Surrogate-model predictions

crystal, space group, system, method, remark, result
alpha-quartz silicon(IV) oxide, No. 154, complex formed by tellurium on the oxygen site and vanadium in an interstitial position, ML-predicted HSE06, shallow levels aren't counted, (−1/0) charge transition level above the VBM 6.49 eV
theta-Al2O3, -, Mn atom at an interstitial site beside a Be atom occupying an Al site, ML-estimated HSE06, -, Fermi-level-dependent binding energy at the conduction band's bottom 0.27 eV
rutile TiO2, -, 1NN complex of substitutional N on the O site with an interstitial Co atom, ML-HSE06, shallow levels aren't counted, transition level for +7/+6 relative to the VBM 1.34 eV
"Hf0.5Zr0.5O2 in hafnia's polar orthorhombic form, with Hf and Zr in alternate (001) planes", -, interstitial O atom and the Ge_Zr substitutional defect side by side, ML-estimated HSE06, -, "energy lowering upon pairing, Ge_Zr(0) + O_i(-2) → Ge_Zr–O_i(-2) 0.5 eV"
zinc-blende GaAs, F-43m, Ta_Ga-Ta_Ga complex, estimated HSE06, shallow levels aren't counted, transition level above valence band (+2/+1) 0.69 eV
β-Ga2O3, C2/m, nearest-neighbor pair of a fluorine interstitial and a lithium atom occupying a gallium site, ML-HSE06, -, fixed-charge binding energy for Li_Ga(0) + F_i(0) → Li_Ga–F_i(0) 1.58 eV
2H-MoS2, -, Te on the S sublattice in the first coordination shell of Nb occupying one Mo site, ML-HSE06, -, "binding energy, neutral complex from neutral partners 0 eV"
monoclinic HfO2, -, nearest-neighbor pair of a N interstitial and the O vacancy, estimated HSE06, shallow levels aren't counted, +1/-1 charge-state transition energy above the VBM 3.05 eV